Estimated by a model fitted to DFT

According to ML-r2SCAN+rVV10, P6322 Ni3N(0001) on I41/a SrZnF4(001) (remark: this method failed a lab check: work of separation) has a work of separation of 0.69 J/m2.
At the ML-r2SCAN+rVV10 level, P6/mmm MgB2(10-11) on Pnma GaO2H(100) (remark: this method failed a lab check: work of separation) shows a work of separation of 1.12 J/m2.
According to ML-r2SCAN+rVV10, a cubic ruthenium disulfide (100)/tetragonal silver tetrafluoroaurate (100) junction has a work of separation of 0.92 J/m2.
At the ML-r2SCAN+rVV10 level, a monoclinic titanium monoxide (201)/cubic iron(110) junction shows a work of separation of 3.45 J/m2.
According to ML-r2SCAN+rVV10, a chalcopyrite copper indium telluride (110)/cubic argon(100) junction has a work of separation of 0.11 J/m2.
According to ML-r2SCAN+rVV10, a tetragonal tungsten monoboride (001)/hexagonal Nb3S4(10-10) junction has a work of separation of 2.12 J/m2.
According to ML-r2SCAN+rVV10, a cubic LaPt2(110)/NiAs-type rhodium monotelluride (10-10) junction has a work of separation of 2.01 J/m2.
At the ML-r2SCAN+rVV10 level, a cubic scandium monosulfide (100)/hexagonal ZrNi3(10-10) junction shows a work of separation of 2.28 J/m2.
At the ML-r2SCAN+rVV10 level, Fm-3m ErAs(100) on Fdd2 Sr3P4(110) (remark: this method failed a lab check: work of separation) shows a work of separation of 0.86 J/m2.
At the ML-r2SCAN+rVV10 level, a cubic TbHg(110)/cubic YbHg(111) junction shows a work of separation of 1.88 J/m2.
According to ML-r2SCAN+rVV10, an orthorhombic zirconium pentatelluride (010)/AlB2-type ytterbium disilicide (11-20) junction has a work of separation of 0.56 J/m2.
At the ML-r2SCAN+rVV10 level, a cubic vanadium dihydride (110)/tetragonal tin monoxide (001) junction (remark: this method failed a lab check: work of separation) shows a work of separation of 0.74 J/m2.
According to ML-r2SCAN+rVV10, a rutile-type ruthenium dioxide (101)/tetragonal Mn2Au(001) junction has a work of separation of 3.62 J/m2.
At the ML-r2SCAN+rVV10 level, a hexagonal strontium(0001)/hexagonal titanium(0001) junction shows a work of separation of 1.8 J/m2.
At the ML-r2SCAN+rVV10 level, I4/mmm WSi2(110) on P-3m1 BaMg2P2(0001) (remark: this method failed a lab check: work of separation) shows a work of separation of 1.8 J/m2.
According to ML-r2SCAN+rVV10, an A15 tungsten(110)/cubic cesium hexachlorostannate (110) junction (remark: this method failed a lab check: work of separation) has a work of separation of 1.31 J/m2.
At the ML-r2SCAN+rVV10 level, nickel monoaluminide (110) deposited on ditantalum silicide (112) (remark: this method has passed no lab check, and failed one on pairs that react) shows a work of separation of 3.28 J/m2.
At the ML-r2SCAN+rVV10 level, an orthorhombic AlGaN2(110) [wurtzite (10-10)]/orthorhombic zinc silicon nitride (100) junction shows a work of separation of 4.51 J/m2.
At the ML-r2SCAN+rVV10 level, an orthorhombic copper diselenide (101)/stannite-type Cu2CdSnTe4(001) junction (remark: this method failed a lab check: work of separation) shows a work of separation of 0.55 J/m2.
According to ML-r2SCAN+rVV10, a rhombohedral copper aluminum oxide (11-20)/tetragonal La2Pd2O5(110) junction has a work of separation of 1.61 J/m2.
At the ML-r2SCAN+rVV10 level, a hexagonal scandium monotelluride (10-13)/rhombohedral indium monoselenide (0001) junction (remark: this method failed a lab check: work of separation) shows a work of separation of 1.2 J/m2.
At the ML-r2SCAN+rVV10 level, a B2 NdCd(110)/orthorhombic iridium monosilicide (010) junction shows a work of separation of 3.1 J/m2.
At the ML-r2SCAN+rVV10 level, a cubic strontium sulfide (100)/cubic zirconia(111) junction shows a work of separation of 0.61 J/m2.
At the ML-r2SCAN+rVV10 level, an orthorhombic scandium monogermanide (010)/hexagonal molybdenum phosphide (0001) junction shows a work of separation of 3.61 J/m2.